Neural-network predictions for materials that may not exist (not calculations).

When tetragonal RbMn5FeP6 (space group I4/mmm) is calculated with ML-r²SCAN, the compression modulus is 45 GPa.
We ran ML-r²SCAN on rhombohedral Pr2Ta4GaPtRh3 (space group R3m) and found that its compression modulus is 159 GPa.